Surrogate-model predictions

Calculations on Cu₃Sn (021) (Pmmn) grown on KPrS₂ (0001) (R3̄m) with ML-estimated r2SCAN+rVV10 (remark: this method failed a lab check: work of separation) yield a work of separation of 0.4 J/m².
With ML-estimated r2SCAN+rVV10, we obtain for YPt₂ (100) (Fd3̄m) grown on Cu₂ZnSnS₄ (100) (I4̄) (remark: this method failed a lab check: work of separation) a work of separation of 2.99 J/m².
With ML-estimated r2SCAN+rVV10, we obtain for P63/mmc Be(10-11) on P63/mmc Ta3AlC2(0001) a work of separation of 4.68 J/m².
Calculations on MnPt (110) (P4/mmm) grown on SbI₃ (011̄2) (R3̄) with ML-estimated r2SCAN+rVV10 (remark: this method failed a lab check: work of separation) yield a work of separation of 1.25 J/m².
With ML-estimated r2SCAN+rVV10, we obtain for Pm (0001) (P6₃/mmc) grown on RbLuSe₂ (112̄0) (R3̄m) (remark: this method failed a lab check: work of separation) a work of separation of 1.21 J/m².
With ML-estimated r2SCAN+rVV10, we obtain for P4/nmm SnO(001) on Pnma La2TiO5(001) a work of separation of 0.54 J/m².
Calculations on Rh (111) (Fm3̄m) grown on PtAl (111) (P2₁3) with ML-estimated r2SCAN+rVV10 yield a work of separation of 4.16 J/m².
Calculations on ZnSb₂O₆ (100) (P4₂/mnm) grown on AlTaO₄ (010) (Pbcn) with ML-estimated r2SCAN+rVV10 yield a work of separation of 1.2 J/m².